amorphous tin-tellurium-selenium (49 at.% Sn, 23 at.% Te and 28 at.% Se) | ML-r²SCAN+rVV10 (remark: a learned potential made the glass) | formation energy: -0.17 eV/atom
Mg2Nb6Co3Sn4Ir3 (P21/m) | ML-TASK | estimated band gap: 0.16 eV
PH4Mo3Ga6·PH3 (Pm, #6) | ML-r²SCAN+rVV10 | energy of formation: -0.16 eV per atom
(11-20)-oriented Cd4HgTe5 surface (R3m, #160), from the bulk band edges | ML-r²SCAN+rVV10 | ionization potential: 5.35 eV
ZnP4 (P4_12_12, #92), Ge on the P site | ML-r²SCAN with HSE06 band edges (remark: further charges may be stable) | transition level above valence band (0/-1): 0.02 eV
tetragonal CuAlSe2(101)/cubic Na2Se(111) junction | ML-r²SCAN+rVV10 with HSE06 band edges | valence offset (film less substrate): -0.05 eV
amorphous Mg46Si38Ti16 oxide | an ML model of a learned potential | density: 2.88 g/cm³
RhSb on GaAs(001) | ML-r²SCAN | interface energy: 0.88 J/m²
InPd3Sr4 (Pmm2, #25) | ML-r²SCAN | resistivity at 300 K: 29.3 μΩ cm
Ba4Sr3In (P4/mmm), neutral Ba vacancy, Ba-rich | ML-r²SCAN | defect formation energy: 1.00 eV
(110)-oriented SnGeS3 surface (P2_1/c, #14), from the bulk band edges | ML-r²SCAN+rVV10 | ionization potential: 5.41 eV
SnNi2Mn2 (Cmm2, #35) | ML-r²SCAN | resistivity at 300 K: 40.8 μΩ cm
Pt(111) on a W2C(111) substrate | ML-r²SCAN+rVV10 (remark: this method failed a lab check) | work of separation: 4.24 J/m²
crystalline W3PtN4 gate electrode on a-ZrO2 | ML-r²SCAN (remark: a learned potential made the glass; this method failed a lab check) | effective work function: 4.44 eV
Ag2NiO4 (I4_1/a, #88) | ML-HSE | electronic permittivity: 8.7
Sr2MgB2O6 (C2/m, #12) | ML-r²SCAN | static permittivity: 10.2